Machine-learning estimates, not calculations

{"formula": "theta-Al2O3", "case": "nearest-neighbor pair of an extra, interstitial Cu atom and Mn at an Al site", "xc": "ML-predicted HSE06", "binding energy associated with Mn_Al(0) + Cu_i(+2) → Mn_Al–Cu_i(+2) [eV]": 0.5}
{"formula": "monoclinic HfO2", "sg": "P21/c", "case": "nearest-neighbor pair of a missing Hf atom and substitutional Ba on the Hf sublattice", "xc": "ML-estimated HSE06", "binding energy (positive if they attract) (Ba_Hf(-2) + v_Hf(-2) → Ba_Hf–v_Hf(-4)) [eV]": 1.51}
{"formula": "germanium", "case": "nearest-neighbour pair of the Te_Ge substitutional defect and a single Li interstitial", "xc": "surrogate HSE06", "energy lowering upon pairing, Te_Ge(+2) + Li_i(+1) → Te_Ge–Li_i(+3) [eV]": -0.56}
{"formula": "silicon", "case": "K_Si-Zn_Si complex", "xc": "surrogate HSE06", "binding energy (positive if they attract) (K_Si(+1) + Zn_Si(0) → K_Si–Zn_Si(+1)) [eV]": 2.45}
{"formula": "α-quartz SiO2", "case": "complex of F at an O site and a Cr atom at an interstitial site", "xc": "surrogate HSE06", "binding energy, neutral complex from neutral partners [eV]": 2.1}
{"formula": "HfZrO4", "sg": "Pc", "case": "La on Zr's site next to Li on Hf's site, an ordered alloy", "xc": "estimated HSE06", "fixed-charge binding energy (q = +2) [eV]": 1.44}
{"formula": "monoclinic Ga2O3", "case": "nearest-neighbour configuration of Be at a site normally held by Ga and an extra O atom between lattice sites", "xc": "ML-predicted HSE06", "energy lowering upon pairing, Be_Ga(0) + O_i(+1) → Be_Ga–O_i(+1) [eV]": 1.15}
{"formula": "A-La2O3", "case": "H_i-Mn_i complex", "xc": "ML-HSE06", "binding energy of the complex formed via H_i(-1) + Mn_i(-1) → H_i–Mn_i(-2) [eV]": 0.14}
{"formula": "wurtzite GaN", "case": "P replacing a Ga atom paired with a N interstitial", "xc": "surrogate HSE06", "binding energy for P_Ga(+2) + N_i(0) → P_Ga–N_i(+2) [eV]": 0.81}
{"formula": "m-ZrO2", "case": "W_Zr-F_i complex", "xc": "estimated HSE06", "reaction energy gain for W_Zr(-1) + F_i(-1) → W_Zr–F_i(-2) [eV]": -0.05}
{"formula": "beta-Si3N4", "sg": "P63/m", "case": "nearest-neighbour pair of a single Sn atom replacing Si and the Si_N substitutional defect", "xc": "surrogate HSE06", "binding energy with pair and constituents neutral [eV]": 1.7}
{"formula": "wurtzite ZnO", "case": "Al_Zn-S_O complex", "xc": "ML-predicted HSE06", "binding energy, neutral complex from neutral partners [eV]": -0.33}
{"formula": "rhombohedral LaAlO3", "case": "complex of Ba substituting for Al and W on the La site", "xc": "ML-HSE06", "association energy for Ba_Al(0) + W_La(+3) → Ba_Al–W_La(+3) [eV]": 0.64}
{"formula": "4H-SiC", "case": "1NN complex of the H_i defect with a single Y atom replacing Si", "xc": "ML-predicted HSE06", "binding energy (positive if they attract) (Y_Si(-1) + H_i(+1) → Y_Si–H_i(0)) [eV]": 1.85}
{"formula": "zinc-blende InP", "case": "As_In-Se_P pair", "xc": "ML-estimated HSE06", "neutral-state association energy [eV]": 0.59}
{"formula": "wurtzite AlN", "sg": "P63mc", "case": "nearest-neighbour configuration of one Sb atom in place of a host Al atom and the In-on-Al substitution", "xc": "ML-estimated HSE06", "complex binding energy for total charge -1 [eV]": 0.15}